Machine-learning estimates, not calculations

At the ML-estimated r²SCAN+rVV10 level, cubic YSe(100) deposited on tetragonal LaOF(001) (remark: this method failed a lab check: work of separation) shows a separation work of 1.43 J m⁻².